Tb on Nb's site in NbON (C2/m) (in the growth that favours it most) was studied in ML-r2SCAN with HSE06 band edges (remark: further charges may be stable), where its formation energy with the Fermi level at midgap equals 4.23 eV. Within ML-r2SCAN with HSE06 band edges, Cu vacancy in CuAuS (Pbcm) (in the growth that favours it most) (remark: further charges may be stable) is found to have a formation energy with the Fermi level at midgap of 0.22 eV.